Estimated by a model fitted to DFT

At the ML-HSE06 level, the B_Ge-Cl_i pair in diamond-cubic Ge shows an energy lowering upon pairing, B_Ge(-1) + Cl_i(+1) → B_Ge–Cl_i(0) of 0.67 eV. At the ML-predicted HSE06 level, a complex of Br replacing an O atom and Zr substituting for Al in α-Al2O3 shows a binding energy of the neutral pair of 1.83 eV. According to surrogate HSE06, an interstitial Li atom with one Mn atom in an interstitial position as its nearest neighbour in zinc-blende SiGe in F-43m (an ordered alloy) has an energy lowering upon pairing, Li_i(+1) + Mn_i(0) → Li_i–Mn_i(+1) of 0.26 eV. At the ML-HSE06 level, the first-neighbour pair formed by interstitial Cr and the Se-on-O substitution in HfZrO4 in Pc (an ordered alloy) shows a binding energy of the complex formed via Se_O(+2) + Cr_i(+4) → Se_O–Cr_i(+6) of -0.64 eV. At the ML-estimated HSE06 level, Al on Zr's site next to interstitial Zr in monoclinic ZrO2 shows a stabilization energy of the pair in Al_Zr(-1) + Zr_i(0) → Al_Zr–Zr_i(-1) of 1.01 eV. At the ML-estimated HSE06 level, substitutional Co on the C site with Mg substituting for Si as its nearest neighbour in 4H-SiC shows a stabilization energy of the pair in Co_C(+3) + Mg_Si(0) → Co_C–Mg_Si(+3) of 2.74 eV. At the estimated HSE06 level, the 1NN complex of the F interstitial with interstitial Si in diamond cubic Si shows a binding energy (positive if they attract) (Fermi level at the conduction band's bottom) of 1.61 eV. According to ML-HSE06, a complex of Na at a Ti site and a Re_Ti substitution in anatase TiO2 has a binding energy when E_F lies at mid-gap of 1.14 eV. According to ML-predicted HSE06, a nearest-neighbor pair of substitutional W on the In sublattice and substitutional Cd on the In sublattice in zinc-blende InP in F-43m has a binding energy (positive if they attract) (Fermi level at mid-gap) of 0.62 eV. According to ML-HSE06, the As_Zr-N_O complex in zircon-type ZrSiO4 has a binding energy of the complex formed via As_Zr(+1) + N_O(0) → As_Zr–N_O(+1) of 0.75 eV. According to ML-estimated HSE06, Ga substituting for O beside C substituting for O in orthorhombic Si2N2O has a binding energy (positive if they attract) (between neutral defects) of 1.94 eV. At the ML-HSE06 level, Mo on Ga's site next to P on Ga's site in alpha-GaN shows a neutral binding energy of 0.71 eV. According to ML-HSE06, C occupying one La site and Se on the O sublattice side by side in hexagonal La2O3 in P-3m1 has a binding energy for C_La(-1) + Se_O(0) → C_La–Se_O(-1) of 1.88 eV. At the ML-HSE06 level, substitutional I on the O site next to the Sn vacancy in α-SnO shows a binding energy (positive if they attract) (between neutral defects) of 2.71 eV. According to ML-HSE06, the Ge_Zn-In_Zn pair in zincite (ZnO) has a pair binding energy (Ge_Zn(+1) + In_Zn(+1) → Ge_Zn–In_Zn(+2)) of -0.48 eV. According to ML-HSE06, B substituting for Si next to a Si_i interstitial in β-Si3N4 has a complex binding energy, B_Si(-1) + Si_i(-2) → B_Si–Si_i(-3) of -0.25 eV.